Estimates, from a fitted model

Columns: ML-estimated band-gap energy [electronvolts]; ML-estimated enthalpy of formation [eV/atom]; ML-estimated average atomic volume [Å³]; ML-estimated bulk modulus B [GPa]; ML-estimated Debye characteristic temperature [kelvins]
Sr6Ca3Zn2Ge2As10, 1.00, -1.00, 25.8, 48.2, 270
RbNbS2O7, 3.77, -1.98, 15.68, 23.6, 283
Bi2ZnS4, 1.37, -0.50, 24.5, 36.8, 202
potassium trivanadate, 2.14, -2.41, 13.60, 53, 380
Cu0.42Bi2Se2.97Ru0.03, 0.64, -0.32, 27.3, 40.7, 157
Ba2SiSb4S10, 2.20, -0.92, 25.9, 27.8, 207
Ba2LaInO5 (P-1, no. 2), 3.76, -2.88, 17.85, 91, 313
CsLaSe2, 3.20, -2.03, 35.8, 33.6, 188
Ce4Fe2AsClO10, 2.23, -2.90, 14.30, 119, 371
Na2Fe3S4, 0.92, -0.85, 18.82, 38.6, 274
Zr0.45P1.55N3.03O0.12, 3.94, -0.89, 11.72, 147, 657
Ba2ZnP2, 1.28, -1.05, 28.9, 42.6, 242
P-31m TlAgS2, 1.30, -0.18, 25.0, 44.1, 165
Zn0.8Cd0.2In2S4 (Fd-3m, no. 227), 2.34, -0.82, 21.5, 79, 277
YInSe3, 1.76, -1.37, 27.9, 36.6, 195
Mg0.12Ga1.88O3, 5.09, -2.31, 10.49, 190, 560
Ba0.8Sr0.2Sb, 0.45, -1.13, 39.4, 32.5, 179
MgN4, 5.07, 0.05, 12.23, 44.9, 466
Tl4Hg3Sb2La8S20, 2.17, -1.46, 25.5, 48.0, 208
Ca0.2Hg0.8Cl2, 4.09, -1.15, 27.6, 19.7, 129
Ama2 EuAlCdS4, 2.40, -1.49, 23.5, 49.4, 250
Ba3Sc4S9, 2.34, -2.32, 24.0, 61, 326
FeCuBO3F2, 2.64, -2.09, 10.68, 83, 449
PrIn5Se9, 1.40, -0.89, 26.8, 44.2, 197